| crystal | symmetry | method | remark | result |
|---|---|---|---|---|
| amorphous Mg0.8Sc0.2O0.94N0.1 on InAlAs2 | - | ML-r²SCAN with hybrid band edges | a learned potential made the glass; this method failed a lab check | conduction band offset (Mg₀.₈Sc₀.₂O₀.₉₄N₀.₁ relative to InAlAs₂) 1.35 eV |
| P in Ni at 900 K | - | ML-r²SCAN | - | free energy change per solute atom on segregation from the bulk to grain boundaries -1.00 eV |
| largely disordered Zr₃Ca/amorphous ZrO₂, with 2 interfacial O atoms per nm² | - | ML-r²SCAN | a learned potential made the glass; this method failed a lab check | gate electrode EWF 3.48 eV |
| Pr₂RuAu₃As₄ | #115 | ML-r²SCAN | - | K0 107 GPa |